At the ML-DFT (r2SCAN) level, Ga10In3Al2As15 (space group No. 9) shows an optical dielectric constant calculated with r2SCAN of 11.
At the ML-DFT (r2SCAN) level, lithium oxide (space group No. 174) shows an ε_inf of 2.8.
According to ML-hybrid DFT (HSE06), Co3Sr3SbSi2O14 (space group No. 7) has an ε_inf of 3.5.
At the ML-DFT (r2SCAN) level, Pb2In3PaTe6 (space group C2/m) shows an optical dielectric constant calculated with r2SCAN of 15.
At the ML-DFT (r2SCAN) level, NbHg2O3 (space group No. 2) shows an optical dielectric constant calculated with r2SCAN of 8.
At the ML-r2SCAN+U and HSE06 level, MnBaP2O7 (space group No. 2) shows an ε_inf of 2.8.
According to ML-r2SCANh, SrSc2Se4O12 (space group No. 2) has an ε_inf of 3.2.
At the ML-DFT (r2SCAN) level, ZnMg3O4 (space group No. 215) shows an optical dielectric constant calculated with r2SCAN of 3.1.
According to ML-r2SCAN+U and HSE06, RaSbCr2O7 (space group P-1) has an ε_inf of 4.3.
At the ML-hybrid DFT (HSE06) level, MoY2O6 (space group No. 85) shows an ε_inf of 4.3.
At the ML-DFT (r2SCAN) level, K2NiF4-type MgK2F4 shows an optical dielectric constant calculated with r2SCAN of 1.9.
At the ML-hybrid DFT (HSE06) level, Mg2BaS3 (space group No. 164) shows an ε_inf of 5.0.